Estimates, from a fitted model

ML-estimated band gap [electronvolts]
CaCuFSe | 2.92
CaY2MgO6 | 5.22
Zn0.97Hg0.03Te | 2.04
Y(InS2)3 | 1.27
Sr4CoTeO6 | 1.88
KBiSe6 | 1.21
Fe0.82Sb0.18O2 | 1.52
Fe2S3 | 0.82
CsLaS3 | 2.72
InSi3AgSe8 | 2.06
Li0.99Tl0.01VCuO4 | 2.17
HgS0.85Se0.15 | 1.06
BaZrS0.3Se2.7 | 1.27
Cs3AgSi3Se8 | 2.40
LaH0.92Cl0.02I1.98 | 4.11
Zr2SnTe3S3 | 0.59